compound  method  result
In0.125Al0.375Ga0.5N/AlN on ZnO(0001)  ML-HSE06 + spin-orbit coupling  predicted bandgap of In₀.₁₂₅Al₀.₃₇₅Ga₀.₅N 3.32 eV
Si/Al₀.₇₅In₀.₂₅P grown on In₀.₂₇Ga₀.₇₃As(110)  ML-HSE06 + spin-orbit coupling  predicted bandgap of Si 0.64 eV
Ga₀.₄₃₇₅In₀.₅₆₂₅As/GaAs grown on GaAs(001)  ML-HSE06 + spin-orbit coupling  predicted bandgap of In₀.₅₆₂₅Ga₀.₄₃₇₅As 0.68 eV
In0.4375Al0.5625As/Cd0.625Mg0.375Se on InP(001)  ML-HSE06 + spin-orbit coupling  predicted bandgap of In₀.₄₃₇₅Al₀.₅₆₂₅As 1.55 eV
Al₀.₃₁₂₅Ga₀.₆₈₇₅P₀.₈₁₂₅Sb₀.₁₈₇₅/In₀.₆₂₅Al₀.₃₇₅As₀.₃₇₅P₀.₆₂₅ grown on AlAs₀.₄₃₇₅P₀.₅₆₂₅(001)  ML-HSE06 + spin-orbit coupling  predicted bandgap of Al₀.₃₁₂₅Ga₀.₆₈₇₅P₀.₈₁₂₅Sb₀.₁₈₇₅ 1.71 eV
Ge/Al₀.₄₃₇₅Ga₀.₅₆₂₅As₀.₄₃₇₅Sb₀.₅₆₂₅ grown on Ge(110)  ML-HSE06 + spin-orbit coupling  predicted bandgap of Ge 0.70 eV
InAs0.875Sb0.125/In0.625Ga0.375As0.625Sb0.375 on In0.3125Al0.6875Sb(001)  ML-HSE06 + spin-orbit coupling  predicted bandgap of InAs₀.₈₇₅Sb₀.₁₂₅ 0.076 eV
ZnTe₀.₄₃₇₅Se₀.₅₆₂₅/Ga₀.₁₂₅In₀.₈₇₅P grown on GaAs(001)  ML-HSE06 + spin-orbit coupling  predicted bandgap of ZnSe₀.₅₆₂₅Te₀.₄₃₇₅ 1.89 eV
In0.25Ga0.75As0.625P0.375/AlAs on GaAs(001)  ML-HSE06 + spin-orbit coupling  predicted bandgap of In₀.₂₅Ga₀.₇₅As₀.₆₂₅P₀.₃₇₅ 1.38 eV
InP/GaP0.9375Sb0.0625 on In0.75Ga0.25P(001)  ML-HSE06 + spin-orbit coupling  predicted bandgap of InP 1.41 eV
Al₀.₅In₀.₅As/Ga₀.₈₁₂₅Al₀.₁₈₇₅Sb grown on InAs(001)  ML-HSE06 + spin-orbit coupling  predicted bandgap of In₀.₅Al₀.₅As 1.01 eV
Hg₀.₅Zn₀.₃₁₂₅Mg₀.₁₈₇₅Te/Hg₀.₃₁₂₅Cd₀.₆₂₅Mg₀.₀₆₂₅Te grown on CdTe(001)  ML-HSE06 + spin-orbit coupling  predicted bandgap of Hg₀.₅Zn₀.₃₁₂₅Mg₀.₁₈₇₅Te 0.71 eV